Surrogate-model predictions

Si<sub>2</sub>N<sub>2</sub>O (space group Cmc2<sub>1</sub>), C replacing Si adjacent to Li replacing Si (CSi–LiSi)
functional: ML-HSE
E<sub>b</sub> (energy cost of separating the pair) for (C<sub>Si</sub>–Li<sub>Si</sub>)<sup>+1</sup> formed from C<sub>Si</sub><sup>0</sup> + Li<sub>Si</sub><sup>+1</sup>: 1.32 eV

InGaZnO<sub>4</sub> (space group P2/m), Al replacing In adjacent to Zr replacing Zn (AlIn–ZrZn), ordered alloy
functional: estimated HSE
E<sub>b</sub> (energy cost of separating the pair) for neutral defects: 0.12 eV

3C-SiC (space group F-43m), Ga replacing Si adjacent to Li in an interstitial position (Ga<sub>Si</sub>–Li<sub>i</sub>)
functional: ML-predicted HSE
E<sub>b</sub> (energy cost of separating the pair) for (Ga<sub>Si</sub>–Li<sub>i</sub>)<sup>0</sup> formed from Ga<sub>Si</sub><sup>-1</sup> + Li<sub>i</sub><sup>+1</sup>: 0.69 eV

cubic diamond (C), substitutional N adjacent to Cl in an interstitial position (N<sub>C</sub>–Cl<sub>i</sub>)
functional: surrogate HSE
E<sub>b</sub> (energy cost of separating the pair) for (N<sub>C</sub>–Cl<sub>i</sub>)<sup>0</sup> formed from N<sub>C</sub><sup>0</sup> + Cl<sub>i</sub><sup>0</sup>: 3.5 eV

h-BN (space group P6<sub>3</sub>/mmc), Ca replacing B adjacent to H in an interstitial position (Ca<sub>B</sub>–H<sub>i</sub>)
functional: surrogate HSE
E<sub>b</sub> (energy cost of separating the pair) for (Ca<sub>B</sub>–H<sub>i</sub>)<sup>+1</sup> formed from Ca<sub>B</sub><sup>0</sup> + H<sub>i</sub><sup>+1</sup>: 2.46 eV

argutite (GeO<sub>2</sub>), Cd replacing Ge adjacent to F replacing O (CdGe–FO)
functional: surrogate HSE
E<sub>b</sub> (energy cost of separating the pair) for (Cd<sub>Ge</sub>–F<sub>O</sub>)<sup>0</sup> formed from Cd<sub>Ge</sub><sup>-1</sup> + F<sub>O</sub><sup>+1</sup>: 1.1 eV

quartz (SiO<sub>2</sub>) (space group P3<sub>2</sub>21), Cu replacing Si adjacent to C in an interstitial position (Cu<sub>Si</sub>–C<sub>i</sub>)
functional: surrogate HSE
E<sub>b</sub> (energy cost of separating the pair) for (Cu<sub>Si</sub>–C<sub>i</sub>)<sup>-2</sup> formed from Cu<sub>Si</sub><sup>-2</sup> + C<sub>i</sub><sup>0</sup>: 2.93 eV

baddeleyite-type HfO<sub>2</sub>, Cu in an interstitial position adjacent to a native Hf interstitial (Cu<sub>i</sub>–Hf<sub>i</sub>)
functional: surrogate HSE
E<sub>b</sub> (energy cost of separating the pair) for (Cu<sub>i</sub>–Hf<sub>i</sub>)<sup>+3</sup> formed from Cu<sub>i</sub><sup>+1</sup> + Hf<sub>i</sub><sup>+2</sup>: 0.24 eV

wurtzite GaN (space group P6<sub>3</sub>mc), P replacing N adjacent to Y replacing Ga (PN–YGa)
functional: ML-predicted HSE
E<sub>b</sub> (energy cost of separating the pair) for (P<sub>N</sub>–Y<sub>Ga</sub>)<sup>+5</sup> formed from P<sub>N</sub><sup>+1</sup> + Y<sub>Ga</sub><sup>0</sup> + 4 h⁺: 0.24 eV

zinc-blende GaAs (space group F-43m), Zn replacing Ga adjacent to Ni in an interstitial position (Zn<sub>Ga</sub>–Ni<sub>i</sub>)
functional: ML-predicted HSE
E<sub>b</sub> (energy cost of separating the pair) for (Zn<sub>Ga</sub>–Ni<sub>i</sub>)<sup>+1</sup> formed from Zn<sub>Ga</sub><sup>-1</sup> + Ni<sub>i</sub><sup>+2</sup>: 0.81 eV

β-Ga<sub>2</sub>O<sub>3</sub> (space group C2/m), N replacing O adjacent to a native O interstitial (N<sub>O</sub>–O<sub>i</sub>)
functional: ML-HSE
E<sub>b</sub> (energy cost of separating the pair) for (N<sub>O</sub>–O<sub>i</sub>)<sup>-1</sup> formed from N<sub>O</sub><sup>-1</sup> + O<sub>i</sub><sup>0</sup>: 0.58 eV

zinc-blende InP (space group F-43m), Ga on P's site next to P on In's site
functional: ML-predicted HSE
E<sub>b</sub> (energy cost of separating the pair) for (Ga<sub>P</sub>–P<sub>In</sub>)<sup>+1</sup> formed from Ga<sub>P</sub><sup>-1</sup> + P<sub>In</sub><sup>+2</sup>: 1.73 eV